Machine-learning estimates, not calculations

wurtzite GaN, interstitial Be next to interstitial Cu | estimated HSE06 (remark: shallow levels aren't counted) | transition level above valence band (+3/+1): 1.9 eV